Estimates from a network trained on simulations

When N<sub>20</sub>Ti<sub>19</sub> in Pmmm, #47 is calculated with ML-r2SCAN, the plasma frequency is 4.88 eV. When Sr5Mo2P5Rh3F5 in P-4m2 is calculated with ML-r2SCAN, the plasma frequency is 2.40 eV. We ran ML-r2SCAN on CMo<sub>2</sub>NNb<sub>4</sub> in P-3m1, #164 and found that its plasma frequency is 4.43 eV. When Fe<sub>3</sub>La<sub>2</sub>Sn<sub>5</sub> in Pmmm, #47 is calculated with ML-r2SCAN, the plasma frequency is 1.98 eV. We ran ML-r2SCAN on Fe<sub>15</sub>Ge<sub>4</sub>Si in P4/mmm, #123 and found that its plasma frequency is 4.08 eV. When LiPo4Te3 in Pm-3m is calculated with ML-r2SCAN, the plasma frequency is 8.32 eV. We ran ML-r2SCAN on Hf<sub>3</sub>Ru<sub>2</sub>Ti in P4/mmm, #123 and found that its plasma frequency is 3.17 eV. We ran ML-r2SCAN on YZnZr<sub>2</sub> in P3<sub>1</sub>, #144 and found that its plasma frequency is 1.82 eV. We ran ML-r2SCAN on ThNb2 in Fd-3m and found that its plasma frequency is 4.94 eV. We ran ML-r2SCAN on Zr12ZnFe21Si5 in P63/mmc and found that its plasma frequency is 1.66 eV. We ran ML-r2SCAN on BaPt<sub>5</sub>Sc<sub>4</sub> in R32, #155 and found that its plasma frequency is 3.35 eV. When NbSe<sub>4</sub>Zr<sub>2</sub> in C2/m, #12 is calculated with ML-r2SCAN, the plasma frequency is 2.28 eV.